ML-r2SCAN+rVV10 with HSE06 band edges gives R-3 ZnSnF6(01-12) on Pnma GdGaO3(001) (remark: 4f levels left out) a conduction band discontinuity ΔE_c (positive if higher in ZnSnF6) of -1.94 eV.

ML-r2SCAN+rVV10 with HSE06 band edges gives the KCl (110) [Fm-3m]/Sr2NI (10-14) [R-3m] heterojunction a conduction band discontinuity ΔE_c (positive if higher in KCl) of -0.01 eV.

ML-r2SCAN+rVV10 with HSE06 band edges gives the KErTe2 (11-20) [R-3m]/RbCl (100) [Fm-3m] heterojunction (remark: 4f levels left out) a conduction band discontinuity ΔE_c (positive if higher in KErTe2) of -0.95 eV.

ML-r2SCAN+rVV10 with HSE06 band edges predicts that the SrBr2 (001) [P4/n]/YInO3 (10-10) [P63cm] heterojunction has a conduction band discontinuity ΔE_c (positive if higher in SrBr2) of 2.17 eV.